Machine-learning estimates, not calculations

Calculations on cubic ZnS(100) covered by cubic La(100) with estimated r2SCAN+rVV10 (remark: this method failed a lab check: work of separation) yield a work of separation (WoS) of 2.87 J m-2.
With estimated r2SCAN+rVV10, we obtain for Fm-3m CoSi2(111) on P63/mmc PtSb(10-10) a work of separation (WoS) of 1.83 J m-2.
With estimated r2SCAN+rVV10, we obtain for P6222 NbSi2(0001) on I222 Ag2BaSnSe4(010) (remark: this method failed a lab check: work of separation) a work of separation (WoS) of 1.26 J m-2.
With estimated r2SCAN+rVV10, we obtain for hcp Os(0001) covered by hexagonal Pm(0001) a work of separation (WoS) of 3.96 J m-2.
Calculations on rock-salt NdS(100) covered by B2 HoRh(111) with estimated r2SCAN+rVV10 yield a work of separation (WoS) of 1.98 J m-2.
With estimated r2SCAN+rVV10, we obtain for hexagonal Zn(0001) covered by cubic Pd3Sn(111) a work of separation (WoS) of 2.03 J m-2.
Calculations on the Y(0001)–SrHfO3(001) interface with estimated r2SCAN+rVV10 (remark: this method failed a lab check: a work of adhesion's change between two substrates) yield an interfacial cleavage energy of 1.78 J m-2.
With estimated r2SCAN+rVV10, we obtain for trigonal SrMg2As2(10-11) covered by monoclinic Co2Al9(001) (remark: this method failed a lab check: work of separation) a work of separation (WoS) of 1.23 J m-2.